ML estimates for possibly hypothetical materials

Formula; Space group; Functional; Mean electron effective mass [m_e]
Na2SrPuS4; Cc; ML-r²SCAN; 12.4